- Hf6Sb2N (C2/m, no. 12): ML-PBEsol ΔHf -0.8 eV atom⁻¹
- YGeVO6 (P4_2nm, no. 102), temperature: 300: ML-r²SCAN isotope-pure κph at T = 300 K, averaged over directions (BTE, r2SCAN) 4 W/m-K
- Ru (0001)/1L-h-BN contact: ML-r2SCAN+rVV10 with HSE06 band edges (remark: this method failed a lab check) n-type Schottky barrier height 2.9 eV
- AgSb2Se4 (P63/mmc): ML-r2SCAN+rVV10 ΔHf -0.2 eV atom⁻¹